Zr5GaSn [P4/mmm] by ML-r2SCAN => interband ε2 (5 eV) 8.5